Learned estimates of DFT results for real and hypothetical materials (not first-principles results):

Crystal  Space group  Method  Total (electronic + ionic) dielectric constant
Ba2CuIrO6  I4/m  ML-r2SCAN and HSE06  23.8
Ba3STe2  P-3m1  ML-r2SCAN and r2SCAN+rVV10  12.1
Ag3P6Se5  I-43m  ML-DFT (r2SCAN)  10.8
BaCd2Cs2S4  C2/m  ML-HSEsol  10.3
CaS6Si2Sr  C2/c  ML-r2SCAN+U and HSE06  8.6
KAgCO3  Ibca  ML-DFT (r2SCAN)  6.31
TlBa4SbO8  Cmmm  ML-r2SCANh  20.6
CrO6WY  P-31c  ML-r2SCAN+U and HSE06  20.7
BeSnXeF6  Pna21  ML-r2SCAN and r2SCAN+rVV10  7.2
Ca2O8W3  P6_3mc  ML-r2SCAN+U  12.0
manganese niobate  Pmn2_1  ML-DFT (r2SCAN)  44.9
FeO6P2  C2/c  ML-r2SCAN+U and HSE06  6.01
HfK2O3  Cmcm  ML-DFT (r2SCAN)  11.0
Ag3NaO2  Ibam  ML-DFT (r2SCAN)  8.6
LaO4SrV  I4mm  ML-r2SCAN+U+rVV10 and HSE06  24.5
Gd2Ho2Te11Mo4  P3221  ML-r2SCAN, with PBEsol+U's ε∞  22.1
Ag2MnCO2F6  C2/m  ML-DFT (r2SCAN)  6.6
Cu4F40Mn5Pd6  R3  ML-r2SCAN+U and HSE06  7.0
CaN3O14OsV3  P2_1  ML-r2SCAN and HSE06  9.8
TiGeVO6  P42nm  ML-r2SCAN+U, with PBEsol+U's ε∞  63.3
F3GaRb  P4/nmm  ML-r2SCAN and HSE06  9.0
SrCaH4  Cmc21  ML-DFT (r2SCAN)  11.0
H3LiMg  R-3m  ML-DFT (r2SCAN)  9.8
HgMgO2  C2/c  ML-DFT (r2SCAN)  9.9